Properties predicted by machine learning for known or invented materials.

Hf3W3ZnSb2 in P-62m | ML-r2SCAN | max. plasma freq. 3.37 eV
Ag28Sn8Au21 in I-42m | ML-r2SCAN | max. plasma freq. 5.12 eV
Sc8Mn3CuGe4C4 in Cmcm | ML-r2SCAN | max. plasma freq. 2.54 eV
Cu2NiCrS4 in I-4 | ML-r2SCAN | max. plasma freq. 1.53 eV
LiHf6Co12Si3 in P2 | ML-r2SCAN | max. plasma freq. 1.99 eV
Sr3Mg2In9 in Immm | ML-r2SCAN | max. plasma freq. 4.36 eV
Ti3Re2AgCd in Cmmm | ML-r2SCAN | max. plasma freq. 3.96 eV
Hf2MnPd in P4/mmm | ML-r2SCAN | max. plasma freq. 5.12 eV
Na2HfSb2Pd2Rh2 in P4/mmm | ML-r2SCAN | max. plasma freq. 4.15 eV
SrNi3In2 in P6/mmm | ML-r2SCAN | max. plasma freq. 6.17 eV
Cs2AgAu3In4 in R-3m | ML-r2SCAN | max. plasma freq. 4.57 eV
Ca2La2Ge2C7 in P4/mbm | ML-r2SCAN | max. plasma freq. 3.23 eV
Sc3AuAl3Si2 in P-62m | ML-r2SCAN | max. plasma freq. 3.52 eV
ZrTa10Ti2Ru3Au2 in P-6m2 | ML-r2SCAN | max. plasma freq. 3.40 eV
Sc2Ag12GaSn11 in P-6m2 | ML-r2SCAN | max. plasma freq. 4.32 eV
Ca2Ti8Al4FeSi6 in C2/m | ML-r2SCAN | max. plasma freq. 2.30 eV
Ga4CoRh5 in P-31c | ML-r2SCAN | max. plasma freq. 3.74 eV
Mg8In2Ni in C2/m | ML-r2SCAN | max. plasma freq. 5.85 eV
Ca2NiPd3Al4 in P-4m2 | ML-r2SCAN | max. plasma freq. 5.40 eV
Sn2NbTe6 in C2/m | ML-r²SCAN+rVV10 | max. plasma freq. 3.00 eV
Y2MnPd3 in P63/mmc | ML-r2SCAN | max. plasma freq. 3.02 eV
Sc3Mg2Li3 in P63/mcm | ML-r2SCAN | max. plasma freq. 2.74 eV
BaRh3P2 in C2/m | ML-r2SCAN | max. plasma freq. 3.13 eV
LaFe4Al8 in Imm2 | ML-r2SCAN | max. plasma freq. 3.82 eV
MoZn6Al in P4/mmm | ML-r2SCAN | max. plasma freq. 4.50 eV
Tc2AuBr8F6 in C2/c | ML-r²SCAN+rVV10 | max. plasma freq. 1.50 eV
EuPtAl in Pnma | ML-r2SCAN | max. plasma freq. 3.05 eV
Zr2AlLa in P4mm | ML-r2SCAN | max. plasma freq. 3.79 eV
Yb3Co3Sn2Ge10 in I-42m | ML-r2SCAN | max. plasma freq. 2.80 eV
Ga2CuIn in Pmm2 | ML-r2SCAN | max. plasma freq. 8.88 eV
Ti3Ni2Ir in P-3m1 | ML-r2SCAN | max. plasma freq. 2.95 eV
LaHfPd2 in P4/mmm | ML-r2SCAN | max. plasma freq. 5.45 eV